Neural-network predictions for known or invented materials (not first-principles results)

Crystal; Functional; Remark; Electron barrier [eV]
AlGaN2(10-10) covered by Ni2In3; ML-r2SCAN with HSE06 band edges; this method failed a lab check; 2.13